Learned estimates of DFT results for real and hypothetical materials (not simulated directly)

When a H-for-Se substitution in Mg₆SeTe₅ (C2/m, No. 12) (optimal growth conditions for forming the defect) is calculated with ML-r²SCAN with HSE06 band edges (remark: further charges may be stable), the formation energy with Fermi level in mid gap is 1.36 eV. We ran ML-r²SCAN+rVV10 with HSE06 band edges on Ag(111) on LaPO4(010) (monazite structure) and found that its electron barrier is 3.60 eV. We ran ML-DFT-r2SCAN on Zr8Pb2C7 (R-3m) and found that its plasma frequency is 3.47 eV. We ran ML-r²SCAN+rVV10 on tetragonal Pt₃Ge (112)/cubic Sc₂O₃ (100) (remark: this method failed a lab check) and found that its work of separation is 1.76 J/m². When BaSrScAlC₂F₂ (R3̄m, No. 166) is calculated with ML-DFT-HSE06, the predicted band gap is 1.08 eV. When a crystalline WZn electrode on a-HfSiO₄ is calculated with ML-DFT-r2SCAN (remark: a learned potential made the glass), the unrelaxed work of separation is 1.49 J/m². We ran ML-DFT-r2SCAN on Sr₈Mg₃ZrVRh₃ (Amm2, No. 38) and found that its bulk modulus is 27.6 GPa. When amorphous La56Sc24Sb20 oxide is calculated with an ML model of a learned potential, the density is 5.32 g/cm³. We ran ML-DFT-HSE06 on amorphous germanium-arsenic-sulfur (27 at.% Ge, 47 at.% As and 26 at.% S) (remark: a learned potential made the glass) and found that its predicted gap without tail states is 1.79 eV. When the (130) surface of CaLa2Y2ScRhO10 (Cm) (from the bulk band edges) is calculated with ML-DFT-HSE06, the ionization energy is 4.98 eV. When a dilute Si solute in Pt (Fm-3m) is calculated with ML-DFT-r2SCAN, the heat of solution from its element is -1.40 eV. We ran ML-DFT-r2SCAN on Ca in the Ru matrix (T = 650 K) and found that its free energy of segregation to grain boundaries is -1.15 eV.